B1 Lu3 N2 O3 (11-20) (P-6m2, #187)
functional: ML-DFT-r2SCAN
ionization energy: 3.97 eV

NdGaO3 (neodymium gallate) (Pnma, #62), substitutional Sb impurity at the O site, in the growth that favours it most
functional: ML-r2SCAN with HSE06 band edges
remark: further charges may be stable
formation energy with Fermi level in mid gap: 6.00 eV

Si0.21875Ge0.78125/Si0.96875Sn0.03125 heterojunction, pseudomorphic on ZnSe0.8125Te0.1875(110)
functional: ML-HSE06 + SOC
remark: this method failed a lab check
hole barrier from the first layer into the second: 0.41 eV

NaFeH4V4O14 (Pc)
functional: ML-r2SCAN+U+rVV10
remark: without LO-TO splitting
top optical phonon: 3326 cm-1

Li in hcp Co at 450 K
functional: ML-DFT-r2SCAN
free energy of segregation to grain boundaries: -0.22 eV

Cr2Ta2O11 (R-3m)
functional: ML-r2SCAN+U
mean electron mass: 1.35 m_e

In1 Si1 Te3 (P-31m, #162), substitutional F impurity at the Te site, in the growth that favours it most
functional: ML-r2SCAN+rVV10 with HSE06 band edges
remark: further charges may be stable
formation energy with Fermi level in mid gap: 0.90 eV

Bi1 Pd2 Po1 (P-6m2, #187)
functional: ML-r2SCAN+rVV10
energy of formation: -0.28 eV/atom